| Compound | Theory | Remark | Density [g/cm³] |
|---|---|---|---|
| amorphous (Al2O3)0.389(HfO2)0.306(ZrO2)0.306 | ML-r2SCAN+rVV10 | a learned potential made the glass | 5.4 |